{"compound": "TiBe6PbSe9", "space_group": "Fm-3m, no. 225", "method": "ML-HSE", "reflectance in the transparent region below the gap": 0.227}